Estimated by a model fitted to DFT

- orthorhombic Zr2Se(100) with a tetragonal MoSi2(001) overlayer: ML-r²SCAN+rVV10 W_sep 1.9 J m-2
- tetragonal ZrSiS(001) with a bcc W(110) overlayer: ML-r²SCAN+rVV10 W_sep 2.2 J m-2
- orthorhombic Ir2Si(100) with a CsCl-type ThTe(100) overlayer: ML-r²SCAN+rVV10 W_sep 6.1 J m-2
- I41/a HfGeO4(001) on R-3c IrF3(10-14): ML-r²SCAN+rVV10 W_sep 2 J m-2
- perovskite YScO3(110) with a tetragonal TiSb2(110) overlayer: ML-r²SCAN+rVV10 (remark: this method failed a lab check: work of separation) W_sep 1.7 J m-2
- P6/mmm AlB2(10-11) on P6/mmm TiB2(10-11): ML-r²SCAN+rVV10 W_sep 4.9 J m-2
- bcc Mo(110) with a cubic TiRu(110) overlayer: ML-r²SCAN+rVV10 W_sep 6 J m-2
- K(110) on a Nb-terminated Nb2AlC(0001) substrate: ML-r²SCAN+rVV10 (remark: this method has passed no lab check, and failed one on pairs that react) W_sep 1 J m-2
- chalcopyrite-type CuPN2(101) with a L10 NbIr(110) overlayer: ML-r²SCAN+rVV10 (remark: this method failed a lab check: work of separation) W_sep 4 J m-2
- cubic SiC2N4(110) with a bcc Nb(110) overlayer: ML-r²SCAN+rVV10 (remark: this method failed a lab check: work of separation) W_sep 1.2 J m-2
- La(111) on a rutile-structured SiO2(100) substrate: ML-r²SCAN+rVV10 (remark: this method failed a lab check: a work of adhesion's change between two substrates) W_sep 0.9 J m-2
- R-3m Bi(0001) on I4/mmm BaO2(001): ML-r²SCAN+rVV10 (remark: this method failed a lab check: work of separation) W_sep 0.4 J m-2
- tetragonal BaTe3(100) with a chalcopyrite-type CuPN2(100) overlayer: ML-r²SCAN+rVV10 W_sep 1.1 J m-2
- cubic InSb(100) with a trigonal MgAl2C2(10-11) overlayer: ML-r²SCAN+rVV10 W_sep 0.9 J m-2
- rock-salt NaI(110) with a hexagonal Co(10-11) overlayer: ML-r²SCAN+rVV10 (remark: this method failed a lab check: work of separation) W_sep 0.8 J m-2
- Im-3m W(110) on Pnma CaZrO3(010): ML-r²SCAN+rVV10 (remark: this method failed a lab check: work of separation) W_sep 1.9 J m-2
- Ca(001) on a Na2O(111) substrate: ML-r²SCAN+rVV10 (remark: this method failed a lab check: a work of adhesion's change between two substrates) W_sep 0.4 J m-2
- orthorhombic Ni2Ge(100) with a hcp Os(0001) overlayer: ML-r²SCAN+rVV10 W_sep 3.7 J m-2
- hexagonal Mg(10-10) with a NaTl-type LiGa(100) overlayer: ML-r²SCAN+rVV10 W_sep 1.4 J m-2
- Pm-3m LiTl(100) on P-3m1 Ta2C(0001): ML-r²SCAN+rVV10 W_sep 2.5 J m-2
- hexagonal MnTe(10-12) with a triclinic In4Sn3O12(001) overlayer: ML-r²SCAN+rVV10 W_sep 1.5 J m-2
- TaN(11-20) (P-62m) with a C15 YRh2(110) overlayer: ML-r²SCAN+rVV10 W_sep 3 J m-2
- trigonal MgBe2N2(0001) with a cubic LaH2(111) overlayer: ML-r²SCAN+rVV10 (remark: this method failed a lab check: work of separation) W_sep 0.6 J m-2
- La(111) on a LaOCl(001) substrate: ML-r²SCAN+rVV10 (remark: this method failed a lab check: a work of adhesion's change between two substrates) W_sep 0.6 J m-2
- D03 LaMg3(110) with a trigonal TiSe2(0001) overlayer: ML-r²SCAN+rVV10 W_sep 1.6 J m-2
- P63/mmc Ti2GaN(0001) on Pn-3m SiC2N4(111): ML-r²SCAN+rVV10 (remark: this method failed a lab check: work of separation) W_sep 2.3 J m-2
- rhombohedral TlBiS2(10-14) with a bcc Mo(110) overlayer: ML-r²SCAN+rVV10 (remark: this method failed a lab check: work of separation) W_sep 2.8 J m-2
- cubic SrPd2(100) with a NaTl-type LiGa(111) overlayer: ML-r²SCAN+rVV10 W_sep 1.9 J m-2
- hexagonal Ti5Si3(10-10) with a fcc Al(100) overlayer: ML-r²SCAN+rVV10 W_sep 3.5 J m-2
- orthorhombic CoB(110) with a CrB-type NiB(110) overlayer: ML-r²SCAN+rVV10 W_sep 4.8 J m-2
- cubic CoSi(110) with a cubic TiN(100) overlayer: ML-r²SCAN+rVV10 W_sep 1.7 J m-2
- tetragonal CrO2(100) with a hexagonal BaAg5(10-10) overlayer: ML-r²SCAN+rVV10 W_sep 2.3 J m-2